Learned estimates of DFT results for possibly hypothetical materials (not calculations):

single-layer α-In2Se3 (octahedral In down) in contact with Pd(100); ML-r2SCAN+rVV10; unrelaxed work of separation 2.12 J/m²
single-layer PdSe2 in contact with Pb(110); ML-r2SCAN+rVV10; unrelaxed work of separation 0.53 J/m²
single-layer Bi2Se3 in contact with Au(111); ML-r2SCAN+rVV10; unrelaxed work of separation 0.64 J/m²
single-layer GaS in contact with TaC(100); ML-r2SCAN+rVV10; unrelaxed work of separation 0.70 J/m²
single-layer GeS in contact with graphite; ML-r2SCAN+rVV10; unrelaxed work of separation 0.33 J/m²
single-layer TiS3 in contact with Ca2N; ML-r2SCAN+rVV10; unrelaxed work of separation 2.91 J/m²
single-layer SnS2 in contact with HfSiS; ML-r2SCAN+rVV10; unrelaxed work of separation 0.24 J/m²
single-layer ZrNCl in contact with Sn(101); ML-r2SCAN+rVV10; unrelaxed work of separation 0.26 J/m²
single-layer SnS in contact with Al(110); ML-r2SCAN+rVV10; unrelaxed work of separation 0.94 J/m²
single-layer WSi2N4 in contact with TiSe2; ML-r2SCAN+rVV10; unrelaxed work of separation 0.29 J/m²
single-layer h-BN in contact with CoSi2(111); ML-r2SCAN+rVV10; unrelaxed work of separation 0.29 J/m²
single-layer MoSSe (S side down) in contact with V(110); ML-r2SCAN+rVV10; unrelaxed work of separation 2.48 J/m²